| crystal | symmetry | functional | hole effective mass [m_0] |
|---|---|---|---|
| Ca₈Fe₃Si₆S₆O₁₈ | C2/c | ML-r²SCAN+U | 16.6 |
| BeAl₂SnN₄ | Pmc2₁ | ML-r²SCAN | 1.32 |
| ordered Rb₀.₂₅Na₀.₇₅VO₃ | P1̄ | ML-r²SCAN+U | 14.3 |
| Ge₄H₁₄Al₂N₂O₁₀As₂ | P2₁/c | ML-r²SCAN+rVV10 | 4.4 |